Estimates for ideal, clean interfaces

ML-r2SCAN+rVV10 run on film of OsAs2 (101) on BaSnO3 (100) finished: interface separation energy = 1.43 J/m^2
ML-r2SCAN+rVV10 run on film of tetragonal PbTiO3 (210) on RbTmS2 (10-14) finished: interface separation energy = 1.33 J/m^2
ML-r2SCAN+rVV10 run on film of Ti9Se2 (010) on KInTe2 (110) (remark: this method failed a lab check: work of separation) finished: interface separation energy = 1.49 J/m^2
ML-r2SCAN+rVV10 run on film of Ta2O5 (100) on ZrSe2 (0001) finished: interface separation energy = 0.28 J/m^2
ML-r2SCAN+rVV10 run on film of TiW (110) [bcc (110)] on FeNi3 (111) finished: interface separation energy = 5.35 J/m^2
ML-r2SCAN+rVV10 run on film of MgBr2 (0001) on Ca2SnO4 (010) finished: interface separation energy = 0.32 J/m^2
ML-r2SCAN+rVV10 run on film of Ti (10-10) on Nb2C (100) finished: interface separation energy = 4.74 J/m^2
ML-r2SCAN+rVV10 run on film of KSmS2 (0001) on cubic C (111) finished: interface separation energy = 0.66 J/m^2